monoclinic TiSc$_{3}$Te$_{2}$ [C2/c] was studied in ML-r2SCAN, where its ρ(300 K) equals 133 μΩ-cm.
Within ML-r2SCAN, the a-SiO$_{2}$/thallium oxide/a-HfO$_{2}$ heterostructure (remark: a learned potential made the glass; this method failed a lab check; the HfO2 is largely crystalline) is found to have a ΔV$_{T}$ of -1.157 V.
Within ML-HSE06, the (001) surface of K2NiF4-type MnK$_{2}$F$_{4}$ (from the bulk band edges) is found to have a valence band maximum below the vacuum level of 4.82 eV.
Sr8Cu9Sn12Sb3Pd8 [Pmm2] was studied in ML-r2SCAN, where its shear modulus equals 30.8 GPa.